Neural-network predictions for possibly hypothetical materials

Within ML-r2SCAN meta-GGA, TbLu3Fe4Si8 (space group Pm) is found to have an unscreened plasma energy of the conduction electrons of 2.26 eV.